Estimates, from a fitted model

# ML-estimated formation enthalpy [eV/at.]; ML-estimated atomic volume Ω [Å^3]; ML-estimated highest optical phonon frequency [THz]; ML-estimated room-temperature thermal conductivity [W m⁻¹ K⁻¹]; ML-estimated Debye temperature [K]
ZnHClO: -1.4, 14.73, 72.1, 2.13, 271
cesium palladium fluoride Cs<sub>2</sub>PdF<sub>4</sub> [No. 63]: -2.4, 23.3, 15.2, 1.02, 166
silver copper selenide Ag<sub>3</sub>CuSe<sub>2</sub>: -0.17, 19.47, 6.43, 0.284, 162
beryllium copper selenide BeCuSe<sub>3</sub>: -0.43, 19.45, 15.0, 5.8, 247
tantalum beryllium chloride Ta<sub>2</sub>BeCl<sub>12</sub>: -1.5, 26.7, 19.0, 0.98, 150
Ag<sub>0.2</sub>Au<sub>0.1</sub>Te<sub>0.644</sub>In<sub>0.056</sub>: -0.12, 28.2, 5.13, 0.431, 160
lithium yttrium fluoride Li<sub>3</sub>YF<sub>6</sub>: -3.7, 10.71, 16.0, 2.68, 484
thallium telluride Tl<sub>0.35</sub>Te<sub>0.65</sub> [No. 221]: -0.16, 33.4, 4.02, 1.50, 126